Within ML-r²SCAN, Cl solute in hcp Co at 400 K is found to have a free energy of segregation to grain boundaries of -1.13 eV. Ca in Ru at 400 K was studied in ML-r²SCAN, where its free energy of segregation to grain boundaries equals -1.20 eV. Rh in the Al matrix (T = 450 K) was studied in ML-r²SCAN, where its free energy of segregation to grain boundaries equals -0.52 eV. Pd in the Ru matrix (T = 550 K) was studied in ML-r²SCAN, where its free energy of segregation to grain boundaries equals -0.39 eV. Bi in Ta at 600 K was studied in ML-r²SCAN, where its free energy of segregation to grain boundaries equals -0.74 eV. Within ML-r²SCAN, Li in the Ag matrix (T = 600 K) is found to have a free energy of segregation to grain boundaries of -0.09 eV. Within ML-r²SCAN, Nb in the Ti matrix (T = 650 K) is found to have a free energy of segregation to grain boundaries of -0.26 eV. Fe in hcp Co at 700 K was studied in ML-r²SCAN, where its free energy of segregation to grain boundaries equals -0.13 eV. Within ML-r²SCAN, Mn in the Al matrix (T = 500 K) is found to have a free energy of segregation to grain boundaries of -0.10 eV. Ir in the Pt matrix (T = 400 K) was studied in ML-r²SCAN, where its free energy of segregation to grain boundaries equals 0.03 eV. Within ML-r²SCAN, Sn in the Al matrix (T = 900 K) is found to have a free energy of segregation to grain boundaries of -0.64 eV. P in the Ru matrix (T = 550 K) was studied in ML-r²SCAN, where its free energy of segregation to grain boundaries equals -1.42 eV. C in the Al matrix (T = 450 K) was studied in ML-r²SCAN, where its free energy of segregation to grain boundaries equals -0.51 eV. Within ML-r²SCAN, S in the Cu matrix (T = 400 K) is found to have a free energy of segregation to grain boundaries of -1.04 eV. Mg in the Ta matrix (T = 600 K) was studied in ML-r²SCAN, where its free energy of segregation to grain boundaries equals -0.64 eV. In in the Ag matrix (T = 600 K) was studied in ML-r²SCAN, where its free energy of segregation to grain boundaries equals -0.12 eV. Na in the Ti matrix (T = 850 K) was studied in ML-r²SCAN, where its free energy of segregation to grain boundaries equals -0.25 eV. Within ML-r²SCAN, Re in the Pt matrix (T = 600 K) is found to have a free energy of segregation to grain boundaries of -0.01 eV. Within ML-r²SCAN, S in Ti at 900 K is found to have a free energy of segregation to grain boundaries of -0.47 eV. Li in the Ag matrix (T = 750 K) was studied in ML-r²SCAN, where its free energy of segregation to grain boundaries equals -0.09 eV. In in the Ru matrix (T = 700 K) was studied in ML-r²SCAN, where its free energy of segregation to grain boundaries equals -0.73 eV. O in the Ru matrix (T = 600 K) was studied in ML-r²SCAN, where its free energy of segregation to grain boundaries equals -1.46 eV. Within ML-r²SCAN, F solute in hcp Co at 800 K is found to have a free energy of segregation to grain boundaries of -1.10 eV. Within ML-r²SCAN, Sn in Mo at 500 K is found to have a free energy of segregation to grain boundaries of -0.94 eV.